Learned estimates of DFT results (not first-principles results):

Task: estimate the ML-r²SCAN result for GdYV₅O₁₄(PO₄) in P1.
Answer: bulk modulus 56 GPa

Q: What does ML-PBEsol give for Cr16MnTe15 in Amm2?
A: The bulk modulus is 55 GPa.

Q: What does ML-r²SCAN give for Ra₂CuAmO₆ in I4/mmm?
A: The bulk modulus is 105 GPa.

Task: estimate the ML-r²SCAN result for beryllium silicon nitride (BeSiN₂) in Pna2₁.
Answer: bulk modulus 237 GPa